# Neural-network predictions for known or invented materials (not calculations)

[ML-HSE06 + spin-orbit coupling] junction between InAs and MgS1−xTex (x = 0.375), strained to InP (001) (remark: this method failed a lab check): valence band lineup (InAs measured from MgS0.625Te0.375) = 1.02 eV
[ML-HSE06 + spin-orbit coupling] junction between InxGa1−xN (x = 0.25) and AlxGa1−xN (x = 0.125), strained to InN (0001) (remark: this method failed a lab check): valence band lineup (In0.25Ga0.75N measured from Al0.125Ga0.875N) = 0.12 eV